Machine-learned estimates follow: all values approximate what the named method would give, and none is a calculation or measurement. Some random noise has been added.

The predicted complex binding energy (sum of the two neutral formation energies minus that of the neutral pair) for one S atom adsorbed on the sheet in the first coordination shell of an adsorbed B atom in monolayer MoS2, using ML-HSE06, is 3.18 eV.
With exchange and correlation described by ML-HSE06, the defect-pair binding energy (all species neutral, positive for attraction) for one Ta atom in an interstitial position immediately neighbouring Ge occupying one Zr site in HfZrO4 is about 3.4 eV.
Based on ML-HSE06, the neutral-state binding energy for the P-on-O substitution and H on the O sublattice in adjacent positions in the In2O3 lattice is estimated at 0.32 eV.
For the pair binding energy (energy of the isolated neutral defects minus that of the neutral pair) of the nearest-neighbour configuration of the S_O substitutional defect and substitutional Hf on the Al site in θ-Al2O3, ML-HSE06 yields about -1.03 eV.
Using ML-HSE06, we find that the binding energy (separated minus paired, all defects neutral) for the nearest-neighbour configuration of the C-on-O substitution and the Pt-on-La substitution in LaAlO3 is 1.6 eV.
The ML-HSE06 prediction for the pair binding strength (energy by which the neutral pair lies below its separate neutral constituents) of rutile SnO2 containing As substituting for O and the B_i defect as nearest neighbours is about 1.1 eV.
The ML-HSE06 prediction for the defect-pair binding energy (all species neutral, positive for attraction) of a complex of an interstitial Ru atom and interstitial vanadium at nearest-neighbour separation in rutile TiO2 is -0.9 eV.
The ML-HSE06 data give the neutral-state binding energy for Na at an interstitial site adjacent to a single Br atom replacing O in rhombohedral LaAlO3 as 0.0 eV.
The ML-HSE06 result for the defect-pair binding energy (all species neutral, positive for attraction) of the first-neighbour pair formed by the Ru_i defect and an interstitial H atom in Al2O3 (R-3c) is about 0.8 eV.
Q: What is the ML-HSE06 binding energy (separated minus paired, all defects neutral) for W substituting for Zn as a nearest neighbour of vanadium at an interstitial site in ZnS (F-43m)? A: about 2.9 eV.
[ML-HSE06] The neutral-pair binding energy for the nearest-neighbour configuration of the Pd_i defect and an interstitial Cu atom in bulk 2H-WSe2 is about -0.1 eV.
With exchange and correlation described by ML-HSE06, the binding energy for the Li interstitial with the Be_Ga substitutional defect as its nearest neighbour in GaAs (remark: all defects neutral) is about 1.5 eV.
Next is a defect pair in Sc2O3 (Ia-3) with an interstitial Li atom next to Cl on the O sublattice, where ML-HSE06 puts the defect binding energy (pair and separate parts all uncharged, positive means bound) at -0.26 eV.
